Surrogate-model predictions

[estimated HSE06] wurtzite ZnO (P63mc), Hf on Zn's site next to Mg on Zn's site: equilibrium binding energy at the conduction band's bottom = 0.02 eV
[ML-predicted HSE06] HfZrO4 (Pc), Be_Hf-Y_Hf complex, an ordered alloy: binding energy (positive if they attract) (Fermi level at the conduction band's bottom) = -0.05 eV
[estimated HSE06] monoclinic HfO2 (P21/c), Lu_Hf-Mg_Hf pair: neutral-state association energy = 0.86 eV
[ML-HSE06] β-Si3N4, nearest-neighbour pair of Sr occupying one Si site and Y substituting for Si: charge-neutral pair binding energy = 1.23 eV
[ML-estimated HSE06] zinc-blende SiGe, Co atom occupying a Si site beside B at a Si site, an ordered alloy: binding energy (attraction positive) for B_Si(-1) + Co_Si(0) → B_Si–Co_Si(-1) = 0.06 eV
[surrogate HSE06] h-BN (P63/mmc), B vacancy directly beside the Ti-on-B substitution: charge-conserving binding energy for Ti_B(0) + v_B(-2) → Ti_B–v_B(-2) = 3.27 eV
[surrogate HSE06] 3C-SiC, Ba_Si-S_C pair: neutral-state association energy = 4.07 eV
[ML-predicted HSE06] zinc-blende GaSb, single Be atom replacing Ga immediately neighbouring Zr on the Ga sublattice: binding energy when E_F lies at the conduction band's bottom = 0.26 eV
[ML-HSE06] θ-Al2O3, Te substituting for O next to interstitial N: binding energy (attraction positive) for Te_O(0) + N_i(+1) → Te_O–N_i(+1) = 1.05 eV
[surrogate HSE06] 2H-WSe2, nearest-neighbour configuration of Mo occupying one W site and one Be atom in place of a host W atom: energy lowering upon pairing, Be_W(-3) + Mo_W(0) → Be_W–Mo_W(-3) = -0.12 eV
[ML-estimated HSE06] crystalline InGaZnO4, with Ga and Zn ordered in rows, nearest-neighbor pair of substitutional silicon on the gallium sublattice and an Ag_In substitution: energy gain upon Ag_In(0) + Si_Ga(+1) → Ag_In–Si_Ga(+1) = 0.25 eV
[estimated HSE06] rutile GeO2, C_O-Be_i pair: association energy for C_O(-2) + Be_i(+2) → C_O–Be_i(0) = 3.1 eV
[estimated HSE06] monoclinic Ga2O3, one Li atom in place of a host Ga atom and one Ga atom in an interstitial position on neighbouring sites: binding energy evaluated at the host's own trapped hole's level = 1.38 eV
[ML-HSE06] In0.5Ga0.5As, with In and Ga in alternate (001) planes (the real alloy is mostly random), As vacancy next to a V_Ga vacancy: pair binding energy (v_As(+1) + v_Ga(-1) → v_As–v_Ga(0)) = 1.61 eV
[ML-predicted HSE06] cubic ZnTe, complex of S at a site normally held by Te and an extra Mn atom between lattice sites at nearest-neighbour separation: defect-pair binding energy for S_Te(0) + Mn_i(0) → S_Te–Mn_i(0) = 0.28 eV
[ML-predicted HSE06] monoclinic ZrO2 (P21/c), Mo substituting for Zr in the first coordination shell of the Nb_Zr substitutional defect: complex binding energy, Mo_Zr(+2) + Nb_Zr(+1) → Mo_Zr–Nb_Zr(+3) = -0.18 eV
[ML-predicted HSE06] diamond, Se occupying one C site adjacent to interstitial Ni: E_B (neutral) = 1.93 eV
[ML-estimated HSE06] cubic GaAs, S on the As sublattice adjacent to a single Ti atom replacing Ga: pair binding energy (S_As(+1) + Ti_Ga(0) + e⁻ → S_As–Ti_Ga(0)) = 0.3 eV
[ML-predicted HSE06] bromellite (BeO), S_O-Cu_i complex: neutral complex dissociation energy = 0.95 eV
[estimated HSE06] bixbyite Y2O3, nearest-neighbor pair of a beryllium atom at an interstitial site and a fluorine atom occupying an oxygen site: binding energy in the neutral charge state = 0.3 eV
[ML-predicted HSE06] zinc-blende CdTe, 1NN complex of the Te-on-Cd substitution with Ag at a site normally held by Cd: binding energy (positive if they attract) (Ag_Cd(0) + Te_Cd(0) → Ag_Cd–Te_Cd(0)) = 0.09 eV
[ML-predicted HSE06] zircon, ZrSiO4, 1NN complex of one Nb atom in place of a host Si atom with P occupying one Si site: equilibrium binding energy at mid-gap = -0.17 eV
[ML-predicted HSE06] anatase TiO2 (I41/amd), Sr_Ti-H_i complex: binding energy (Fermi level at the conduction band's bottom) = 0.24 eV
[ML-estimated HSE06] α-quartz SiO2, Na_Si-Sn_Si pair: binding energy (positive if they attract) (between neutral defects) = 0.86 eV